Estimates for ideal, clean interfaces

ML-estimated r²SCAN+rVV10 gives tetragonal Pt2Si (101) on a cubic C (110) substrate (remark: this method failed a lab check: work of separation) an ideal work of separation (W_sep) of 3.55 J/m2.

ML-estimated r²SCAN+rVV10 gives cubic LaH2 (110) on a cubic Ta (110) substrate an ideal work of separation (W_sep) of 1.92 J/m2.